Crystal & Space group & Method & Least unscreened plasma energy over polarisations [eV] \\
\hline
CaIrSi2Y & P4/nmm, #129 & ML-DFT (r2SCAN) & 2.2 \\
BrCaGaSc2 & P-6m2, #187 & ML-DFT (r2SCAN) & 1.2 \\
Tb10In8Sb2P2Pd7 & Cmmm & ML-DFT (r2SCAN) & 1.4 \\
Br2Ga5La5Sc6 & R3, #146 & ML-r2SCAN+rVV10 & 1.1 \\
BaPt2Rh & P6222, #180 & ML-DFT (r2SCAN) & 2.0 \\
AsLa2PPt2 & P3m1, #156 & ML-DFT (r2SCAN) & 1.4 \\
Ti3AlZnC2 & C2/m & ML-DFT (r2SCAN) & 1.8 \\
B3Mg3Pb6U2W3 & P-3m1, #164 & ML-DFT (r2SCAN) & 1.4 \\
SrW4Mn4 & I4/m & ML-DFT (r2SCAN) & 1.7 \\
Hf2MoSi2 & P4/mbm, #127 & ML-DFT (r2SCAN) & 2.4 \\
Zr2GeAs3 & P-4m2 & ML-DFT (r2SCAN) & 1.8 \\
Cr2LiNiSi4Ti2 & P-4m2, #115 & ML-DFT (r2SCAN) & 1.6 \\
AgN2Zr2 & P4/mbm, #127 & ML-DFT (r2SCAN) & 3.5 \\
AlSc2Zn5 & Amm2, #38 & ML-DFT (r2SCAN) & 4.1 \\
AlCa2Pd3 & P63/mmc, #194 & ML-DFT (r2SCAN) & 3.4 \\
Pd2Co & Cmmm & ML-DFT (r2SCAN) & 5.4 \\